ML estimates for materials that may not exist.

With ML-r2SCAN meta-GGA, we obtain for orthorhombic S₅Sb₄Te (Pmc2₁) (remark: without LO-TO splitting) an ω_max(Γ) of 323 cm⁻¹.
Calculations on amorphous 87.6TeO₂–12.4Ta₂O₅ (mol%) with ML-r2SCAN meta-GGA (remark: a learned potential made the glass) yield a total dielectric constant (electronic + ionic) of 24.